Output of a DFT surrogate for possibly hypothetical materials (not simulated directly)

Ba3Sr2CuAs3O12F3 (Pc) was studied in ML-HSE06 hybrid DFT, where its electronic contribution to the dielectric constant equals 2.87.
A neutral O vacancy in Sr6At2O9 (Pmmn) (O-rich) was studied in ML-r2SCAN meta-GGA, where its energy of formation equals 1.40 eV.